Output of a DFT surrogate for materials that may not exist (not first-principles results):

At the ML-DD-RSH-CAM level, a missing Sb atom (V_Sb) in ZnGeSb₂ (space group I-42d) (remark: further charges may be stable) shows a (+1/0) CTL above the VBM of 0.01 eV.
At the ML-DD-RSH-CAM level, a missing Se atom (V_Se) in yttrium oxyselenide (space group P-3m1) (remark: further charges may be stable) shows a (+1/0) CTL above the VBM of 2.87 eV.
According to ML-HSE06, substitutional O on the N site (O_N) in Be₃CrN₄ (space group Pmn2₁) (remark: further charges may be stable) has a (+1/0) CTL above the VBM of 1.76 eV.
At the ML-r2SCAN+rVV10 with HSE06 band edges level, substitutional Mg on the Cd site (Mg_Cd) in Cd₄MnIn₂Te₈ (space group I-4m2) (remark: further charges may be stable) shows a (+1/0) CTL above the VBM of 0.01 eV.
According to ML-HSE06, antisite S on the Ba sublattice (S_Ba) in Ba₆Te₃SeS₂ (space group Pm) (remark: further charges may be stable) has a (+1/0) CTL above the VBM of 0.40 eV.
According to ML-r2SCAN with HSE06 band edges, substitutional F on the O site (F_O) in BaSr₃O₄ (space group Cmmm) (remark: further charges may be stable) has a (+1/0) CTL above the VBM of 4.18 eV.
At the ML-r2SCAN with HSE06 band edges level, substitutional La on the Sr site (La_Sr) in SrCd₂N₂ (space group I4/mcm) (remark: further charges may be stable) shows a (+1/0) CTL above the VBM of 0.88 eV.
At the ML-HSE06 level, substitutional F on the Te site (F_Te) in Ag₃NbTe₄ (space group P4/n) (remark: further charges may be stable) shows a (+1/0) CTL above the VBM of 0.77 eV.
According to ML-r2SCAN with HSE06 band edges, antisite Bi on the Ra sublattice (Bi_Ra) in RaBiO₂Br (space group Cmcm) (remark: further charges may be stable) has a (+1/0) CTL above the VBM of 3.19 eV.
At the ML-r2SCAN+rVV10 with HSE06 band edges level, antisite Sb on the Ga sublattice (Sb_Ga) in Zr₂Ni₂GaSb (space group I-42d) (remark: further charges may be stable) shows a (+1/0) CTL above the VBM of 0.71 eV.
According to ML-r2SCAN+rVV10 with HSE06 band edges, substitutional Zr on the Na site (Zr_Na) in KNaTl₂Te₂ (space group Pnma) (remark: further charges may be stable) has a (+1/0) CTL above the VBM of 1.24 eV.
At the ML-DD-RSH-CAM level, antisite Sb on the Al sublattice (Sb_Al) in Na₃AlSbP (space group P-3m1) (remark: further charges may be stable) shows a (+1/0) CTL above the VBM of 0.65 eV.
At the ML-r2SCAN+rVV10 with HSE06 band edges level, a missing Al atom (V_Al) in Al₂TeSe₂ (space group Cc) (remark: further charges may be stable) shows a (+1/0) CTL above the VBM of 0.48 eV.
According to ML-HSE06, antisite P on the Sn sublattice (P_Sn) in chalcopyrite MgSnP₂ (remark: further charges may be stable) has a (+1/0) CTL above the VBM of 1.67 eV.
At the ML-r2SCAN with HSE06 band edges level, substitutional F on the O site (F_O) in GeSiO₄ (space group P3₁21) (remark: further charges may be stable) shows a (+1/0) CTL above the VBM of 4.32 eV.
At the ML-r2SCAN+rVV10 with HSE06 band edges level, substitutional Al on the Ge site (Al_Ge) in germanium monoxide (space group Pca2₁) (remark: further charges may be stable) shows a (+1/0) CTL above the VBM of 0.89 eV.